# A fitted model's guesses for materials that may not exist

| Compound | Space group | System | Method | Result |
|---|---|---|---|---|
| Cu1 In2 Nd2 S11 Y3 | No. 62 | temperature: 300 | ML-r²SCAN+rVV10 | average lattice thermal conductivity κL at room temperature without isotope scattering (Boltzmann transport equation, r2SCAN) 1.2 W m⁻¹ K⁻¹ |
| F9 K3 Mg2 Mn1 | No. 12 | 300 K | ML-r²SCAN+U | lattice contribution to thermal conductivity in the isotopically pure limit 2.0 W m⁻¹ K⁻¹ |
| O6 Rh1 Te1 Y1 | No. 163 | 300 K | ML-r²SCAN | lattice contribution to thermal conductivity in the isotopically pure limit 13 W m⁻¹ K⁻¹ |
| Ac1 Cl4 F4 La1 Na2 | No. 2 | - | ML-r²SCAN | average lattice thermal conductivity κL at room temperature without isotope scattering (Boltzmann transport equation, r2SCAN) 1.0 W m⁻¹ K⁻¹ |
| Al1 Ca2 Cu1 Te4 | No. 121 | - | ML-r²SCAN+rVV10 | average lattice thermal conductivity κL at room temperature without isotope scattering (Boltzmann transport equation, r2SCAN) 0.9 W m⁻¹ K⁻¹ |
| Mg2Al3O8 | P-1 | at 300 K | ML-r²SCAN+U | lattice contribution to thermal conductivity in the isotopically pure limit 13 W m⁻¹ K⁻¹ |
| Al2 Gd2 La1 O12 Y3 | No. 14 | 300 K | ML-r²SCAN | lattice contribution to thermal conductivity in the isotopically pure limit 3 W m⁻¹ K⁻¹ |
| Al3 In1 P4 Se8 Zn8 | No. 8 | 300 K | ML-r²SCAN+rVV10 | lattice contribution to thermal conductivity in the isotopically pure limit 11 W m⁻¹ K⁻¹ |
| Ir1 P1 Te1 | No. 5 | temperature: 300 | ML-r²SCAN | average lattice thermal conductivity κL at room temperature without isotope scattering (Boltzmann transport equation, r2SCAN) 33 W m⁻¹ K⁻¹ |
| Ga3 Pu1 Rb2 Se9 Tl3 | No. 15 | 300 K | ML-r²SCAN+rVV10 | lattice contribution to thermal conductivity in the isotopically pure limit 0.4 W m⁻¹ K⁻¹ |
| Rb5SnP3 | Pnma | - | ML-r²SCAN | average lattice thermal conductivity κL at room temperature without isotope scattering (Boltzmann transport equation, r2SCAN) 0.4 W m⁻¹ K⁻¹ |
| Ge2 Rb3 Se6 Tl1 | No. 33 | temperature: 300 | ML-r²SCAN | average lattice thermal conductivity κL at room temperature without isotope scattering (Boltzmann transport equation, r2SCAN) 0.25 W m⁻¹ K⁻¹ |
| Al2 Ca3 O8 | No. 64 | - | ML-r²SCAN | average lattice thermal conductivity κL at room temperature without isotope scattering (Boltzmann transport equation, r2SCAN) 4 W m⁻¹ K⁻¹ |
| Ca2 Co1 O6 Sb1 | No. 2 | 300 K | ML-r²SCAN+U | lattice contribution to thermal conductivity in the isotopically pure limit 4 W m⁻¹ K⁻¹ |
| Ag3VTe3S | P-1 | at 300 K | ML-r²SCAN | lattice contribution to thermal conductivity in the isotopically pure limit 0.7 W m⁻¹ K⁻¹ |
| Cs2MgSiO4 | Cmc21 | at 300 K | ML-r²SCAN | lattice contribution to thermal conductivity in the isotopically pure limit 1.6 W m⁻¹ K⁻¹ |
| Bi1 Cr1 S6 Se1 | No. 157 | 300 K | ML-r²SCAN+U | lattice contribution to thermal conductivity in the isotopically pure limit 4 W m⁻¹ K⁻¹ |
| N2 Sr1 Zr1 | No. 166 | 300 K | ML-r²SCAN | lattice contribution to thermal conductivity in the isotopically pure limit 5 W m⁻¹ K⁻¹ |
| Ca1 Cu2 La2 Sb4 Zn1 | No. 122 | temperature: 300 | ML-r²SCAN+rVV10 | average lattice thermal conductivity κL at room temperature without isotope scattering (Boltzmann transport equation, r2SCAN) 1.5 W m⁻¹ K⁻¹ |
| Hg1 Mg4 S1 Se4 | No. 44 | 300 K | ML-r²SCAN | lattice contribution to thermal conductivity in the isotopically pure limit 3 W m⁻¹ K⁻¹ |
| Pd1 Rb2 Sb2 | No. 63 | temperature: 300 | ML-r²SCAN+rVV10 | average lattice thermal conductivity κL at room temperature without isotope scattering (Boltzmann transport equation, r2SCAN) 0.4 W m⁻¹ K⁻¹ |
| SnC | P63mc | temperature: 300 | ML-r²SCAN | average lattice thermal conductivity κL at room temperature without isotope scattering (Boltzmann transport equation, r2SCAN) 175 W m⁻¹ K⁻¹ |
| I4 O12 Sn1 | No. 2 | 300 K | ML-r²SCAN | lattice contribution to thermal conductivity in the isotopically pure limit 1.7 W m⁻¹ K⁻¹ |
| Fe1 K1 O8 Pd3 | No. 8 | 300 K | ML-r²SCAN+U | lattice contribution to thermal conductivity in the isotopically pure limit 12 W m⁻¹ K⁻¹ |